Estimated by a model fitted to DFT

ML-estimated r2SCAN+rVV10 run on hexagonal palladium monotelluride (10-11) on top of trigonal titanium diselenide (0001) finished: work of separation = 0.5 J/m2
ML-estimated r2SCAN+rVV10 run on cubic LaRu₂(100) on top of cubic lanthanum dihydride (110) finished: work of separation = 2.21 J/m2